| Compound | Symmetry | System | Theory | Remark | Result |
|---|---|---|---|---|---|
| Pt31HfS32 | Imm2 | - | ML-DFT (r2SCAN) | - | plasma frequency ωp 1.23 eV |
| ScTi2C2N | I4/mmm | - | ML-DFT (r2SCAN) | - | bulk elastic modulus 244 GPa |
| GdNiZn2 | Cmcm | - | ML-DFT (r2SCAN) | - | plasma frequency ωp 4.12 eV |
| Zr2Co2SnTe (102) | I-42d | from the bulk band edges | ML-hybrid DFT (HSE06) | - | VBM depth below vacuum 4.44 eV |
| film of Ti2AlN (0001) on cubic ZnS (110) | - | - | ML-r2SCAN+rVV10 with HSE06 band edges | this method failed a lab check | Schottky barrier height for electrons 0.68 eV |
| SrZrO3/KNbO3 interface, (001) orientation, at the in-plane lattice constant of KNbO3 | - | - | an ML model of a dielectric-dependent hybrid with spin–orbit coupling | this method failed a lab check | VBM of SrZrO3 relative to KNbO3 -0.45 eV |
| NbCrN in contact with AlN (0001) | - | - | ML-DFT (r2SCAN) | - | specific interfacial energy 0.72 J m⁻² |
| Yb2Ta7C8 | P-3m1 | - | ML-DFT (r2SCAN) | - | shear modulus of elasticity 160 GPa |
| CdCN2 (01-12)/cubic C (110) heterojunction | - | - | ML-r2SCAN+rVV10 with HSE06 band edges | - | VBM of CdCN2 relative to C -0.22 eV |
| VRh6Sn | P4/mmm | - | ML-DFT (r2SCAN) | - | shear modulus of elasticity 124 GPa |
| Na3Ag3As2 | R-3m | Sr substitutional on Ag | ML-DD-RSH-CAM | further charges may be stable | acceptor ionization energy (0/-) 1.19 eV |
| CoNi2CuGe4 | R-3m | - | ML-DFT (r2SCAN) | - | bulk elastic modulus 142 GPa |
| pyrite-type PtAs2 | - | Mo substitutional on As | ML-hybrid DFT (HSE06) | further charges may be stable | acceptor ionization energy (0/-) 0.40 eV |
| SiGe3Bi3SbSe9S3 | Pcca | Sb and Si on each other's sites, charge: 0 | ML-r2SCAN+rVV10 | - | E_f (close antisite pair) 1.56 eV |
| 1:2 ordered perovskite Ba3MgNb2O9 | - | W substitutional on Nb | ML-hybrid DFT (HSE06) | further charges may be stable | (+/0) level relative to the valence band maximum 3.60 eV |
| ZnGeSb2 | I-42d | - | ML-DFT (r2SCAN) | - | optical dielectric constant calculated with r2SCAN 18.2 |
| TiSi2 (001) (C54 type) with a Fe (110) overlayer | - | - | ML-r2SCAN+rVV10 | this method failed a lab check | ideal work of separation (W_sep) 4.17 J m⁻² |
| AlSe homobilayer | - | - | ML-r2SCAN+rVV10 | this method failed a lab check | interfacial work of separation 0.224 J m⁻² |
| RhBi in contact with 3C-SiC (110) | - | - | ML-DFT (r2SCAN) | - | specific interfacial energy 1.51 J m⁻² |
| SrBi2Cu2O6 | I4/mmm | - | ML-r2SCAN+U | - | formation energy -1.40 eV/atom |
| bilayer CuInAs2Se6 | - | - | ML-r2SCAN+rVV10 | this method failed a lab check | interfacial work of separation 0.292 J m⁻² |
| La2Ta3Ga6Pd4Rh3 (0001) | R-3m | - | ML-DFT (r2SCAN) | - | surface energy 1.32 J m⁻² |
| GaHf3N2 (10-11) | P63/mmc | - | ML-DFT (r2SCAN) | - | surface energy 1.92 J m⁻² |
| Cd3S2Se | Cc | antisite Se on the Cd sublattice | ML-r2SCAN+rVV10 with HSE06 band edges | further charges may be stable | (+/0) level relative to the valence band maximum 0.65 eV |